These calculated values have been blurred a little, so none is exact.

Approximate HSE06 with spin–orbit coupling puts the hole barrier from the first layer into the second for an Al$_x$Ga$_{1-x}$N (x = 0.6875)/Al$_x$Ga$_{1-x}$N (x = 0.4375) heterostructure on GaN(0001) (remark: this method failed a lab check: barrier for holes) at about -0.14 eV.
Result for As for Ge in the film (site 3, with 1 Ti and 3 Ge as neighbours) at a contact of amorphous Ti0.50(Si,Ge)0.50 on Si0.5Ge0.5, sample 11, approximate HSE06 (Ansatz, unrelaxed) level, segregation energy from the bulk: -1.22 eV.
[approximate HSE] The transition level above valence band (0/-2) for a fluorine–hydrogen defect pair ($\mathrm{F_{i}}$–$\mathrm{H_{i}}$) in CaF$_2$ (Fm$\bar{3}$m) is 7.20 eV.
As for largely disordered LuTi in contact with amorphous hafnium oxide, with 2 interfacial O atoms per nm² (remark: a learned potential made the glass), the unrelaxed work of separation with approximate r²SCAN comes out at 4.8 J/m².
The entry for interstitial oxygen ($\mathrm{O_{i}}$) in monoclinic HfO$_2$ (P2$_1$/c) records the approximate HSE metastable transition level above valence band (0/-1) as about 2.67 eV.
